Learned estimates of DFT results for real and hypothetical materials (not simulated directly)

We ran ML-r²SCAN on SrSbF6 (space group R-3) (remark: without LO-TO splitting) and found that its top zone-centre optical mode is 538 cm⁻¹.

When BaSb2S6 (space group P-31m) is calculated with ML-r²SCAN, the isotropic average of the lattice thermal conductivity tensor at 300 K without isotopic disorder (phonon Boltzmann equation, r2SCAN meta-GGA) is 3.14 W/mK.

When amorphous Cu70Mo15Ti6N9 is calculated with ML-r²SCAN (remark: a learned potential made the glass), the mass density is 8.45 g/cm^3.

When SrMgP11 (space group C2/m) is calculated with ML-r²SCAN, the formation energy from the elements is -0.30 eV/atom.